{"compound": "amorphous GeSbTeSe (atomic ratio Ge:Sb:Te:Se = 48:14:5:33)", "method": "an ML model of a learned potential", "specific mass [g/cc]": 4.97}
{"compound": "amorphous Al–Si–Mg–O (31.8 at.% Al, 5.5 at.% Si, 2 at.% Mg and 60.7 at.% O)", "method": "an ML model of a learned potential", "specific mass [g/cc]": 2.83}
{"compound": "amorphous GeAsSeS (atomic ratio Ge:As:Se:S = 4:3:82:11)", "method": "an ML model of a learned potential", "specific mass [g/cc]": 3.84}
{"compound": "amorphous Si8Ge9S83", "method": "an ML model of a learned potential", "specific mass [g/cc]": 1.98}
{"compound": "amorphous GeAsTeSe (atomic ratio Ge:As:Te:Se = 25:27:16:32)", "method": "an ML model of a learned potential", "specific mass [g/cc]": 4.61}
{"compound": "amorphous La65Y20Ta15 oxide", "method": "an ML model of a learned potential", "specific mass [g/cc]": 6.06}
{"compound": "amorphous Y–Al–Si–Ti–O (13.1 at.% Y, 12 at.% Al, 9 at.% Si, 3.4 at.% Ti and 62.5 at.% O)", "method": "an ML model of a learned potential", "specific mass [g/cc]": 3.71}
{"compound": "amorphous Si–Y–O (29.4 at.% Si, 4.8 at.% Y and 65.9 at.% O)", "method": "an ML model of a learned potential", "specific mass [g/cc]": 2.55}
{"compound": "amorphous SbSe (atomic ratio Sb:Se = 27:73)", "method": "an ML model of a learned potential", "specific mass [g/cc]": 5.01}
{"compound": "amorphous Si–Al–O–N (28.2 at.% Si, 10.4 at.% Al, 39.9 at.% O and 21.5 at.% N)", "method": "an ML model of a learned potential", "specific mass [g/cc]": 2.69}
{"compound": "amorphous As33Se28Te30S9", "method": "an ML model of a learned potential", "specific mass [g/cc]": 4.65}
{"compound": "amorphous GeSbTeSe (atomic ratio Ge:Sb:Te:Se = 23:25:36:16)", "method": "an ML model of a learned potential", "specific mass [g/cc]": 5.54}
{"compound": "amorphous Al–Ta–O (27.3 at.% Al, 9.1 at.% Ta and 63.6 at.% O)", "method": "an ML model of a learned potential", "specific mass [g/cc]": 4.56}
{"compound": "amorphous GeTe (atomic ratio Ge:Te = 11:89)", "method": "an ML model of a learned potential", "specific mass [g/cc]": 5.60}
{"compound": "amorphous Al–Si–Ti–O (25.1 at.% Al, 9.8 at.% Si, 2.6 at.% Ti and 62.5 at.% O)", "method": "an ML model of a learned potential", "specific mass [g/cc]": 2.74}
{"compound": "amorphous SiSbSe (atomic ratio Si:Sb:Se = 11:17:72)", "method": "an ML model of a learned potential", "specific mass [g/cc]": 4.33}
{"compound": "amorphous Si–Y–Mg–O–N (26.6 at.% Si, 11.4 at.% Y, 1.2 at.% Mg, 39.5 at.% O and 21.3 at.% N)", "method": "an ML model of a learned potential", "specific mass [g/cc]": 3.51}
{"compound": "amorphous GaSbTeSe (atomic ratio Ga:Sb:Te:Se = 9:10:67:14)", "method": "an ML model of a learned potential", "specific mass [g/cc]": 5.62}
{"compound": "amorphous As61Cr39 oxynitride with 39% N", "method": "an ML model of a learned potential", "specific mass [g/cc]": 3.97}
{"compound": "amorphous AsSbSe (atomic ratio As:Sb:Se = 5:18:77)", "method": "an ML model of a learned potential", "specific mass [g/cc]": 4.73}
{"compound": "amorphous GeSbS (atomic ratio Ge:Sb:S = 7:16:77)", "method": "an ML model of a learned potential", "specific mass [g/cc]": 2.96}
{"compound": "amorphous Si61Ta25Mg14 oxynitride with 33% N", "method": "an ML model of a learned potential", "specific mass [g/cc]": 4.22}
{"compound": "amorphous Sb27Te73", "method": "an ML model of a learned potential", "specific mass [g/cc]": 6.09}
{"compound": "amorphous Sr72Cr21Si7 oxide", "method": "an ML model of a learned potential", "specific mass [g/cc]": 4.18}